Surrogate-model predictions

Task: estimate the estimated HSE06 result for the (Zn_{Zr} + V_{O}) complex in monoclinic ZrO₂.
Answer: binding energy Eb for Zn_{Zr}⁰ + V_{O}²⁺ → (Zn_{Zr}–V_{O})²⁺ (energy released on pairing) 1.17 eV

Q: What does ML-predicted HSE06 give for the (Sn_{Ti} + Cᵢ) complex in anatase TiO₂?
A: The binding energy Eb for Fermi level at the host's own trapped hole's level (energy released on pairing) is 0.1 eV.